Surrogate-model predictions

Compound, Method, Remark, Interfacial work of separation [J/m^2]
orthorhombic Ru2Si(001)/orthorhombic GeAsSe(001) junction, ML-r2SCAN+rVV10, this method failed a lab check: work of separation, 1.47
Fe(110)/HfSi2(101), ML-r2SCAN+rVV10, "this method has passed no lab check, and failed one on pairs that react", 4.37
rock-salt TbTe(100)/tetragonal Nb4N5(001) junction, ML-r2SCAN+rVV10, -, 1.15
fluorite-type NiSi2(111)/trigonal ZrTe2(0001) junction, ML-r2SCAN+rVV10, -, 0.64
orthorhombic BaB2Se6(001)/orthorhombic LaGaO3(100) junction, ML-r2SCAN+rVV10, -, 0.49
L12 VRh3(110)/SiC(110) [F-43m] junction, ML-r2SCAN+rVV10, this method failed a lab check: work of separation, 3.81
Ni(111)/PtSi(210), ML-r2SCAN+rVV10, "this method has passed no lab check, and failed one on pairs that react", 3.04
L10 NbIr(101)/SiO2(101) [I-42d] junction, ML-r2SCAN+rVV10, this method failed a lab check: work of separation, 2.77
Mg(0001)/Ti2N(110), ML-r2SCAN+rVV10, "this method has passed no lab check, and failed one on pairs that react", 2.2
hcp Tl(0001)/monoclinic CoGe(001) junction, ML-r2SCAN+rVV10, -, 1.97
Cd(0001)/C49-structured TiSi2(001), ML-r2SCAN+rVV10, "this method has passed no lab check, and failed one on pairs that react", 1.29
I4/mcm CuAl2(211) on Pm-3m ScRh3(111), ML-r2SCAN+rVV10, -, 4.06
tetragonal TiAl3(101)/trigonal Ag2F(10-10) junction, ML-r2SCAN+rVV10, -, 2.99
bcc Nb(110)/CrB-type TaB(010) junction, ML-r2SCAN+rVV10, -, 5.56
orthorhombic LaRh(010)/cubic SrF2(111) junction, ML-r2SCAN+rVV10, this method failed a lab check: work of separation, 0.49
Cmcm SrSn(010) on Fd-3m Ge(111), ML-r2SCAN+rVV10, this method failed a lab check: work of separation, 1.35